ML-r2SCAN on a learned potential's paths gives migration of the Au vacancy in monoclinic AsAu2BaCu3Te4 [No. 15] (path: the easiest) a migration barrier of 0.71 eV.